ML-r2SCAN predicts that Sr3CaNi2Ru2O12 in Pmc21 has a plasmonic figure of merit −ε′/ε″ at 633 nm of 0.0. ML-r2SCAN gives Sc3AuGa2 in Cm a plasmonic figure of merit −ε′/ε″ at 633 nm of 0.1. ML-r2SCAN predicts that Hf2Ni3Si in R-3m has a plasmonic figure of merit −ε′/ε″ at 633 nm of 0.1. ML-r2SCAN predicts that SrY7Mg5Au21 in R-3m has a plasmonic figure of merit −ε′/ε″ at 633 nm of 0.8. ML-r2SCAN gives BaLaTc7 in P63/m a plasmonic figure of merit −ε′/ε″ at 633 nm of 0.1. ML-r2SCAN predicts that ErRh3B2 in P6/mmm has a plasmonic figure of merit −ε′/ε″ at 633 nm of 0.2. ML-r2SCAN predicts that Y2Pt2Ag3 in C2/m has a plasmonic figure of merit −ε′/ε″ at 633 nm of 0.2. ML-r2SCAN gives Ra3Nb4O12 in Pmmn a plasmonic figure of merit −ε′/ε″ at 633 nm of 0.0. ML-r2SCAN predicts that YRu2SiP in P4/m has a plasmonic figure of merit −ε′/ε″ at 633 nm of 0.0. ML-r2SCAN predicts that K4Rh2Mg5 in P2/m has a plasmonic figure of merit −ε′/ε″ at 633 nm of 0.6. ML-r2SCAN predicts that LaIr2GeN in Cmcm has a plasmonic figure of merit −ε′/ε″ at 633 nm of 0.0. ML-r2SCAN gives Ba2PdGa10 in I4/mmm a plasmonic figure of merit −ε′/ε″ at 633 nm of 0.1. ML-r2SCAN predicts that CaPt2CuGe in P4/nmm has a plasmonic figure of merit −ε′/ε″ at 633 nm of 0.3. ML-r2SCAN predicts that Sr2Mg3GaSn4 in P-4m2 has a plasmonic figure of merit −ε′/ε″ at 633 nm of 0.0. ML-r2SCAN gives Sc5Rh4Co in Cmc21 a plasmonic figure of merit −ε′/ε″ at 633 nm of 0.3. ML-r2SCAN gives SrCa3Hf3MgAu4 in Pmc21 a plasmonic figure of merit −ε′/ε″ at 633 nm of 0.2. ML-r2SCAN gives Sc5In4 in P63/mcm a plasmonic figure of merit −ε′/ε″ at 633 nm of 0.2. ML-r2SCAN predicts that Pt4Au3In in I4/mmm has a plasmonic figure of merit −ε′/ε″ at 633 nm of 0.4. ML-r2SCAN predicts that Y6Fe13Sn in R-3m has a plasmonic figure of merit −ε′/ε″ at 633 nm of 0.1. ML-r2SCAN gives MnAgGa2 in P4/mmm a plasmonic figure of merit −ε′/ε″ at 633 nm of 0.4. ML-r2SCAN gives La6Mg2GaSi9 in Imm2 a plasmonic figure of merit −ε′/ε″ at 633 nm of 0.0. ML-r2SCAN gives Cr2Ni9Al in P4/mmm a plasmonic figure of merit −ε′/ε″ at 633 nm of 0.3. ML-r2SCAN predicts that Nb2Mo2N3 in P63/mmc has a plasmonic figure of merit −ε′/ε″ at 633 nm of 0.0. ML-r2SCAN gives Dy2Ti2Zn16Ir4Pd13 in Pmc21 a plasmonic figure of merit −ε′/ε″ at 633 nm of 0.3.